{"formula": "tetragonal B₈Pd₅Sn₁₂W₁₅", "sg": "P4/mbm", "case": "neutral B monovacancy, B-rich", "xc": "ML-r²SCAN", "formation energy E_f [eV]": 1.3}
{"formula": "RbKPt", "sg": "P63/mmc", "case": "neutral K vacancy, K-rich", "xc": "ML-r2SCAN+rVV10", "formation energy E_f [eV]": 1.2}
{"formula": "γ0-Li₂MgO₄Si", "case": "neutral Li monovacancy, Li-rich", "xc": "ML-r²SCAN", "formation energy E_f [eV]": 5.8}
{"formula": "orthorhombic Cu₂GeTe₃", "sg": "Imm2", "case": "neutral Ge monovacancy, Ge-rich", "xc": "ML-r2SCAN+rVV10", "formation energy E_f [eV]": 0.9}